According to ML-r²SCAN and HSE06, tetragonal Ca<sub>2</sub>NiO<sub>5</sub>C in I4/m has a total (electronic + ionic) dielectric constant of 12.6.